These calculated values have been blurred a little, so none is exact.

What does approximate DFT (r2SCAN) give for the Em (3D, upper bound) of Ti-vacancy-assisted migration of Ti-site W in rutile TiO₂ (P4₂/mnm, charge state -2)? about 3.1 eV.
Estimated Em (3D, upper bound) for interstitial H diffusion in ordered zinc blende GaInAs₂ (P4̄m2, charge state +1) (approximate DFT (r2SCAN)): 1.1 eV.
Here the Em (3D, upper bound) for Ta-vacancy-assisted migration of Ta-site Au in WC-type TaN (P6̄m2) is given by approximate DFT (r2SCAN) as about 4.13 eV.
Our approximate DFT (r2SCAN) estimate of the Em (3D, upper bound) for interstitial Ni diffusion in α-quartz GeO₂ (P3₁21, charge state +2, unpaired electrons: 2) is about 1.10 eV.
System: O-vacancy-assisted migration of O-site C in wurtzite BeO (P6₃mc, charge state 0); functional: approximate DFT (r2SCAN); Em (3D, upper bound): about 4.2 eV.
This section concerns Sn migration by the vacancy mechanism in HfO2 (Pca21, polar orthorhombic, on Hf's site, paired with a vacancy of Hf, charge -4) (remark: The r2SCAN search in the smaller supercell gave a path whose top lies 0.5 eV above this path's highest saddle in that same cell; The r2SCAN search in 96 sites also met a path whose top is at only about 2.2 eV), whose diffusion barrier in the (0 1 0) plane (upper limit) in approximate DFT (r2SCAN) is 2.3 eV.
